Surrogate-model predictions

In(101)/MoB(110) interface
functional: ML-r²SCAN+rVV10
remark: this method has passed no lab check, and failed one on pairs that react
work of separation: 2 J m-2